Estimated by a model fitted to DFT

With ML-r2SCAN+rVV10, we obtain for rhombohedral Ni₃S₂(10-11) on top of monoclinic La₂Si₂O₇(001) (remark: this method failed a lab check: work of separation) a work of interfacial separation of 0.74 J/m^2.
Calculations on orthorhombic V₃B₄(001) on top of hexagonal Co(0001) with ML-r2SCAN+rVV10 yield a work of interfacial separation of 4.9 J/m^2.
Calculations on hexagonal close-packed Os(10-10) on top of hexagonal MnTe(10-12) with ML-r2SCAN+rVV10 (remark: this method failed a lab check: work of separation) yield a work of interfacial separation of 2.37 J/m^2.
Calculations on hexagonal LaZn₅(11-21) on top of rhombohedral Bi(01-12) with ML-r2SCAN+rVV10 yield a work of interfacial separation of 1.54 J/m^2.